Machine-learning estimates, not calculations

According to ML-predicted HSE06 hybrid DFT, migration of the iron interstitial in SnO (P4/nmm) (tetragonal, 1+ charge state) has a migration barrier of 0.51 eV.